* HfNi2Si2/silicon(111) Schottky junction: ML-DFT-r2SCAN interface energy 1.1 J m-2
* Pr4ZnSb2 (I-42d, no. 122): ML-r2SCAN+rVV10 shear elastic modulus 29 GPa
* beryllium sulfide (110) deposited on cubic zirconia(111), coincidence cell 2: ML-r2SCAN+rVV10 with HSE06 band edges valence band discontinuity ΔEv (positive if higher in BeS) 1.7 eV
* Na4Y3ScS8 (R-3m, no. 166): ML-DFT-HSE06 predicted E_gap 3.1 eV